Estimated by a model fitted to DFT

{"compound": "Bi₂MgO₆(100) [P4₂/mnm]/KI(100) [Fm3̄m] interface", "method": "ML-r²SCAN+rVV10", "W_sep [J/m²]": 0.5}